Output of a DFT surrogate.

## AlxGa1−xAs (x = 0.4375)/Al0.1875Ga0.8125As0.125Sb0.875, (001) orientation, at the in-plane lattice constant of AlAs0.25Sb0.75
ML-HSE06 + spin-orbit coupling results
remark: this method failed a lab check
valence band offset (first layer relative to the second layer): -0.45 eV

## Ge11Si18As3 in P1, As and Si on each other's sites, charge: 0
ML-DFT-r2SCAN results
energy required to interchange two atoms on nearby lattice sites: -0.25 eV

## YScO3/KTa0.5Sb0.5O3 on SrHfO3(001)
an ML model of a dielectric-dependent hybrid + spin-orbit coupling results
remark: this method failed a lab check
valence band offset (first layer relative to the second layer): 0.25 eV

## crystalline Zr3HfN4–amorphous alumina interface
ML-DFT-r2SCAN results
remark: a learned potential made the glass
unrelaxed W_sep: 1.28 J/m²